Estimates for ideal, clean interfaces

Re(0001) on Al2SiO5(001) (andalusite structure) was studied in ML-estimated r2SCAN+rVV10 (remark: this method failed a lab check: a work of adhesion's change between two substrates), where its work of separation W$_{sep}$ equals 1.28 J m⁻².
Within ML-estimated r2SCAN+rVV10, an Al(111)/Zr(10$\bar{1}$1) stack is found to have a work of separation W$_{sep}$ of 3.17 J m⁻².
Within ML-estimated r2SCAN+rVV10, a Ta$_{2}$N(0001)/Cs$_{2}$HgO$_{2}$(001) stack (remark: this method failed a lab check: work of separation) is found to have a work of separation W$_{sep}$ of 0.88 J m⁻².
the interface between Pd(001) and corundum-type In$_{2}$O$_{3}$(0001) was studied in ML-estimated r2SCAN+rVV10 (remark: this method failed a lab check: a work of adhesion's change between two substrates), where its work of separation W$_{sep}$ equals 1.6 J m⁻².
Within ML-estimated r2SCAN+rVV10, an YCu$_{5}$(10$\bar{1}$0)/Bi$_{2}$O$_{3}$(10$\bar{1}$) stack (remark: this method failed a lab check: work of separation) is found to have a work of separation W$_{sep}$ of 1.34 J m⁻².
Within ML-estimated r2SCAN+rVV10, a Li$_{2}$S(110)/AgCuS(010) stack is found to have a work of separation W$_{sep}$ of 0.37 J m⁻².
Within ML-estimated r2SCAN+rVV10, a PtSi(100)/TiB$_{2}$(0001) stack is found to have a work of separation W$_{sep}$ of 4.8 J m⁻².
a ZrRu(100)/cubic PbTiO$_{3}$(110) stack was studied in ML-estimated r2SCAN+rVV10 (remark: this method failed a lab check: work of separation), where its work of separation W$_{sep}$ equals 3.37 J m⁻².
Within ML-estimated r2SCAN+rVV10, I4/mmm Hf3Te2(001) on Fd-3m ZrMo2(100) is found to have a work of separation W$_{sep}$ of 2.03 J m⁻².
Within ML-estimated r2SCAN+rVV10, R-3m RbHoSe2(11-20) on P63/mmc InSe(0001) is found to have a work of separation W$_{sep}$ of 0.27 J m⁻².
Within ML-estimated r2SCAN+rVV10, Fm-3m Al(111) on Fm-3m ScB12(111) is found to have a work of separation W$_{sep}$ of 3.56 J m⁻².
Within ML-estimated r2SCAN+rVV10, a PrCd(100)/Rh$_{2}$O$_{3}$(100) stack (remark: this method failed a lab check: work of separation) is found to have a work of separation W$_{sep}$ of 4.61 J m⁻².
a SrTiO$_{3}$(100)/ScAuSn(110) stack was studied in ML-estimated r2SCAN+rVV10, where its work of separation W$_{sep}$ equals 1.61 J m⁻².
Within ML-estimated r2SCAN+rVV10, a CaS(100)/BaCu$_{2}$O$_{2}$(001) stack is found to have a work of separation W$_{sep}$ of 1.48 J m⁻².
Within ML-estimated r2SCAN+rVV10, a LaH$_{2}$(111)/TaS$_{2}$(0001) stack is found to have a work of separation W$_{sep}$ of 2.28 J m⁻².
an YMg(100)/TiSi$_{2}$(111) [Fddd] stack was studied in ML-estimated r2SCAN+rVV10, where its work of separation W$_{sep}$ equals 3.08 J m⁻².
a RhSi(100)/SnO$_{2}$(100) stack was studied in ML-estimated r2SCAN+rVV10 (remark: this method failed a lab check: work of separation), where its work of separation W$_{sep}$ equals 1.65 J m⁻².
a rock-salt NbN(100)/BaCO$_{3}$(001) stack was studied in ML-estimated r2SCAN+rVV10 (remark: this method failed a lab check: work of separation), where its work of separation W$_{sep}$ equals 0.8 J m⁻².
Within ML-estimated r2SCAN+rVV10, a TiGe$_{2}$(111)/YGe$_{3}$(010) stack is found to have a work of separation W$_{sep}$ of 2.3 J m⁻².
Within ML-estimated r2SCAN+rVV10, a Co$_{2}$Si(100)/Ni$_{3}$Si(110) stack is found to have a work of separation W$_{sep}$ of 5.42 J m⁻².
Within ML-estimated r2SCAN+rVV10, a Pt$_{2}$Ge(11$\bar{2}$1)/Ni(100) stack is found to have a work of separation W$_{sep}$ of 3.7 J m⁻².
R-3 Mo3Te4(10-11) on Pna21 ZnSiN2(010) was studied in ML-estimated r2SCAN+rVV10 (remark: this method failed a lab check: work of separation), where its work of separation W$_{sep}$ equals 0.96 J m⁻².
Within ML-estimated r2SCAN+rVV10, a SrZnO$_{2}$(001)/Ge$_{2}$ON$_{2}$(100) stack is found to have a work of separation W$_{sep}$ of 3.1 J m⁻².
Within ML-estimated r2SCAN+rVV10, an Ir(100)/GaAs(111)B stack (remark: this method failed a lab check: work of separation) is found to have a work of separation W$_{sep}$ of 3.6 J m⁻².